Sn₀.₃₇Ga₀.₂₅In₀.₂₂Si₀.₁₆O₁.₇₆₅ glass by ML-r²SCAN+rVV10 (remark: a learned potential made the glass) -> formation energy -2.0 eV/atom
Cs2KTaS4 (space group P21) by ML-hybrid DFT (HSE06) -> electronic permittivity 3.3
Rb24Cd7SnI40 (space group I-4m2) by ML-HSEsol -> estimated band gap 3.0 eV
Y₂BaK₇B₁₅O₃₀ (space group R32, #155) by ML-DFT (r2SCAN) -> hole mass 4 m_e